At the ML-HSE level, MgHfN₂ (space group R3̄m, no. 166) shows an electronic permittivity of 6.6.
According to ML-r²SCAN, Ca2ZnP2 (space group I4/mmm) has an electronic permittivity of 8.
According to ML-r2SCAN and r2SCAN+rVV10, K2Hg3Ge2S8 (space group C2) has an electronic permittivity of 5.2.
According to ML-r²SCAN, LaP₃O₉ (space group Cc, no. 9) has an electronic permittivity of 2.5.
At the ML-r²SCAN level, In3Ga3W4Se17 (space group P6/mmm) shows an electronic permittivity by r2SCAN of 9.
At the ML-HSE level, KMnO₂ (space group C2/m, no. 12) shows an electronic permittivity of 3.5.
According to ML-r²SCAN, MgInGaF₆ (space group P312, no. 149) has an electronic permittivity of 2.4.
According to ML-HSE, ZnInAlTeSe₃ (space group P1, no. 1) has an electronic permittivity of 6.5.
According to ML-HSE, BaLaAgTeO₂ (space group Cmm2, no. 35) has an electronic permittivity of 5.6.
At the ML-HSE level, BaSr₈Ca₁₈O₂₇ (space group R3̄m, no. 166) shows an electronic permittivity of 3.3.
According to ML-r2SCAN+U and HSE06, AlSnO₃ (space group P1, no. 1) has an electronic permittivity of 3.9.
According to ML-HSE, C-type Pr₂O₃ has an electronic permittivity of 3.7.
At the ML-r2SCAN+U and HSE06 level, MnPO4 (space group Pnma) shows an electronic permittivity of 3.5.
According to ML-HSE, Zr₃N₄ (space group C2/m, no. 12) has an electronic permittivity of 8.
At the ML-r²SCAN level, Ga₂FeAgH₂₈C₃₀O₁₂ (space group P2₁, no. 4) shows an electronic permittivity of 2.9.
According to ML-r²SCAN, Al4CO4 (space group Cmc21) has an electronic permittivity by r2SCAN of 3.1.